{"formula": "amorphous As19Sb9Ge6Te59Se7", "xc": "ML-HSE06", "remark": "a learned potential made the glass", "predicted gap without tail states [eV]": 1.33}
{"formula": "melt-quenched amorphous GaGeSeS (atomic ratio Ga:Ge:Se:S = 6:16:49:29)", "xc": "ML-HSE06", "remark": "a learned potential made the glass", "predicted gap without tail states [eV]": 2.37}
{"formula": "amorphous As21Te22Si13S44", "xc": "ML-r2SCAN+D3", "remark": "a learned potential made the glass", "predicted gap without tail states [eV]": 1.65}
{"formula": "amorphous Sb69Al17Ta14 oxynitride with 15% N", "xc": "ML-HSE06", "remark": "a learned potential made the glass", "predicted gap with tail states [eV]": 3.21}
{"formula": "melt-quenched amorphous Al₂₉Si₆.₉Y₂.₇O₆₁.₄", "xc": "ML-HSE06", "remark": "a learned potential made the glass", "predicted gap with tail states [eV]": 5.42}
{"formula": "melt-quenched amorphous Y–Si–Ta–O–N (16 at.% Y, 11.4 at.% Si, 10.7 at.% Ta, 39 at.% O and 22.9 at.% N)", "xc": "ML-HSE06", "remark": "a learned potential made the glass", "predicted gap with tail states [eV]": 3.74}
{"formula": "melt-quenched amorphous GaGeTeSe (atomic ratio Ga:Ge:Te:Se = 6:5:26:63)", "xc": "ML-HSE06", "remark": "a learned potential made the glass", "predicted gap without tail states [eV]": 1.66}
{"formula": "amorphous Ge29As17Ga18Se22S14", "xc": "ML-HSE06", "remark": "a learned potential made the glass", "predicted gap without tail states [eV]": 1.89}
{"formula": "amorphous Se68Sr32 oxide", "xc": "ML-r²SCAN", "remark": "a learned potential made the glass", "predicted gap with tail states [eV]": 3.18}
{"formula": "melt-quenched amorphous Si₂₄.₆Y₈.₁Sc₂.₅O₆₄.₉", "xc": "ML-HSE06", "remark": "a learned potential made the glass", "predicted gap with tail states [eV]": 5.85}
{"formula": "melt-quenched amorphous AsTeSe (atomic ratio As:Te:Se = 19:34:47)", "xc": "ML-r2SCAN+D3", "remark": "a learned potential made the glass", "predicted gap without tail states [eV]": 1.19}
{"formula": "melt-quenched amorphous Si–Al–O–N (31.7 at.% Si, 6.5 at.% Al, 38.9 at.% O and 22.9 at.% N)", "xc": "ML-HSE06", "remark": "a learned potential made the glass", "predicted gap with tail states [eV]": 4.71}
{"formula": "melt-quenched amorphous Al₂₄.₃Si₇.₁Ti₆O₆₂.₆", "xc": "ML-r²SCAN", "remark": "a learned potential made the glass", "predicted gap with tail states [eV]": 3.17}
{"formula": "amorphous Si39Y33Ta16Ti12 oxide", "xc": "ML-HSE06", "remark": "a learned potential made the glass", "predicted gap with tail states [eV]": 4.71}
{"formula": "amorphous Ta57Si43 oxide", "xc": "ML-r²SCAN", "remark": "a learned potential made the glass", "predicted gap with tail states [eV]": 3.91}
{"formula": "amorphous Si94Mg6 oxide", "xc": "ML-r²SCAN", "remark": "a learned potential made the glass", "predicted gap with tail states [eV]": 4.94}